{"compound": "rhombohedral C3NTi4", "space_group": "R-3m, #166", "system": "N vacancy diffusion, path: the easiest", "method": "ML-r2SCAN on a learned potential's paths", "migration barrier [eV]": 4.61}
{"compound": "orthorhombic NiO3Sr2", "space_group": "Immm, #71", "system": "Sr vacancy diffusion, ion charge: 2, path: the easiest", "method": "ML-r2SCAN on a learned potential's paths", "migration barrier [eV]": 1.42}
{"compound": "tetragonal O8Pt3Sr2", "space_group": "P42/ncm, #138", "system": "interstitial Sr (Sr(i)) diffusion, ion charge: 2, path: the easiest", "method": "ML-r2SCAN+rVV10 on a learned potential's paths", "migration barrier [eV]": 1.02}
{"compound": "Ru13Si3", "space_group": "Pm-3m", "system": "Ru migration by the vacancy mechanism, path: the easiest", "method": "ML-r2SCAN on a learned potential's paths", "migration barrier [eV]": 1.68}
{"compound": "tetragonal BaBi2Ni2", "space_group": "I4/mmm, #139", "system": "Ba vacancy diffusion, path: the easiest", "method": "ML-r2SCAN on a learned potential's paths", "migration barrier [eV]": 1.86}
{"compound": "cubic Ru3Sc", "space_group": "Pm-3n, #223", "system": "Ru vacancy diffusion, path: the easiest", "method": "ML-r2SCAN on a learned potential's paths", "migration barrier [eV]": 1.15}
{"compound": "orthorhombic BaCeO3", "space_group": "Imma, #74", "system": "interstitial Ce (Ce(i)) diffusion, ion charge: 2, path: the easiest", "method": "ML-r2SCAN on a learned potential's paths", "migration barrier [eV]": 1.07}
{"compound": "trigonal F6LiMnV", "space_group": "P321, #150", "system": "vanadium vacancy diffusion, ion charge: 1, path: the easiest", "method": "ML-r2SCAN+U on a learned potential's paths", "migration barrier [eV]": 1.49}
{"compound": "hexagonal CrOs3", "space_group": "P63/mmc, #194", "system": "interstitial Os (Os(i)) diffusion, path: the easiest", "method": "ML-r2SCAN on a learned potential's paths", "migration barrier [eV]": 0.75}
{"compound": "monoclinic PdSr8Zn2", "space_group": "C2/m, #12", "system": "Sr vacancy diffusion, path: the easiest", "method": "ML-r2SCAN+rVV10 on a learned potential's paths", "migration barrier [eV]": 0.37}
{"compound": "Sc3FePN2", "space_group": "Cmcm", "system": "N migration by the vacancy mechanism, path: the easiest", "method": "ML-r2SCAN on a learned potential's paths", "migration barrier [eV]": 2.98}
{"compound": "orthorhombic Al2BiLaO6", "space_group": "Imm2, #44", "system": "O vacancy diffusion, ion charge: -2, path: the easiest", "method": "ML-r2SCAN on a learned potential's paths", "migration barrier [eV]": 0.61}
{"compound": "orthorhombic HfMnO3", "space_group": "Amm2, #38", "system": "O vacancy diffusion, ion charge: -2, path: the easiest", "method": "ML-HSE06 on a learned potential's paths", "migration barrier [eV]": 0.68}
{"compound": "orthorhombic Ba2O4Sn", "space_group": "Pnma, #62", "system": "Ba vacancy diffusion, ion charge: 2, path: the easiest", "method": "ML-HSE06 on a learned potential's paths", "migration barrier [eV]": 1.13}
{"compound": "monoclinic C20F14S2", "space_group": "C2/m, #12", "system": "interstitial S (S(i)) diffusion, ion charge: 2, path: the easiest", "method": "ML-HSE06 on a learned potential's paths", "migration barrier [eV]": 0.71}
{"compound": "monoclinic As4Ta", "space_group": "C2/c, #15", "system": "As vacancy diffusion, path: the easiest", "method": "ML-r2SCAN on a learned potential's paths", "migration barrier [eV]": 0.59}
{"compound": "rhombohedral CdGa4OP4", "space_group": "R3m, #160", "system": "interstitial Cd (Cd(i)) diffusion, ion charge: 2, path: the easiest", "method": "ML-HSE06 on a learned potential's paths", "migration barrier [eV]": 0.33}
{"compound": "melilite-type Ba2CoGe2O7", "system": "Ba vacancy diffusion, ion charge: 2, path: the easiest", "method": "ML-HSE06 on a learned potential's paths", "migration barrier [eV]": 0.95}
{"compound": "cubic Al3LaSb4", "space_group": "P-43m, #215", "system": "Al vacancy diffusion, ion charge: 3, path: the easiest", "method": "ML-HSE06 on a learned potential's paths", "migration barrier [eV]": 1.05}
{"compound": "rhombohedral Al2CoRu3Si6", "space_group": "R-3m, #166", "system": "interstitial Co (Co(i)) diffusion, path: the easiest", "method": "ML-r2SCAN on a learned potential's paths", "migration barrier [eV]": 1.21}
{"compound": "triclinic ordered In0.25Ga0.75Sb", "space_group": "P1, #1", "system": "In vacancy diffusion, ion charge: 3, path: the easiest", "method": "ML-HSE06 on a learned potential's paths", "migration barrier [eV]": 1.63}
{"compound": "triclinic C7H13N3", "space_group": "P-1, #2", "system": "N vacancy diffusion, ion charge: -3, path: the easiest", "method": "ML-HSE06 on a learned potential's paths", "migration barrier [eV]": 1.21}
{"compound": "orthorhombic Lu3NbO7", "space_group": "Cmcm, #63", "system": "Lu vacancy diffusion, ion charge: 3, path: the easiest", "method": "ML-HSE06 on a learned potential's paths", "migration barrier [eV]": 2.03}
{"compound": "InYN2", "space_group": "Pna21", "system": "N migration by the vacancy mechanism, charge: -3, path: the easiest", "method": "ML-HSE06 on a learned potential's paths", "migration barrier [eV]": 1.36}
{"compound": "monoclinic AlBiK", "space_group": "C2/m, #12", "system": "interstitial K (K(i)) diffusion, ion charge: 2, path: the easiest", "method": "ML-HSE06 on a learned potential's paths", "migration barrier [eV]": 0.21}
{"compound": "monoclinic As2Zn", "system": "Zn vacancy diffusion, path: the easiest", "method": "ML-HSE06 on a learned potential's paths", "migration barrier [eV]": 1.28}
{"compound": "tetragonal SrTe2", "space_group": "I4/mcm, #140", "system": "interstitial Sr (Sr(i)) diffusion, ion charge: 2, path: the easiest", "method": "ML-HSE06 on a learned potential's paths", "migration barrier [eV]": 0.19}
{"compound": "Hg2FeTaO6", "space_group": "P1", "system": "O migration by the vacancy mechanism, charge: -2, path: the easiest", "method": "ML-r2SCAN+U on a learned potential's paths", "migration barrier [eV]": 0.80}
{"compound": "monoclinic Ac3BO3Sr6Te9", "space_group": "Cm, #8", "system": "Sr vacancy diffusion, ion charge: 2, path: the easiest", "method": "ML-HSE06 on a learned potential's paths", "migration barrier [eV]": 1.00}
{"compound": "Ra5Ta4O15", "space_group": "P-3m1", "system": "Ra migration by the vacancy mechanism, charge: 2, path: the easiest", "method": "ML-r2SCAN on a learned potential's paths", "migration barrier [eV]": 1.27}
{"compound": "rhombohedral SSc2Se2", "space_group": "R-3m, #166", "system": "Sc vacancy diffusion, ion charge: 3, path: the easiest", "method": "ML-r2SCAN+rVV10 on a learned potential's paths", "migration barrier [eV]": 1.34}
{"compound": "hexagonal SY", "space_group": "P-6m2, #187", "system": "interstitial S (S(i)) diffusion, path: the easiest", "method": "ML-r2SCAN on a learned potential's paths", "migration barrier [eV]": 1.40}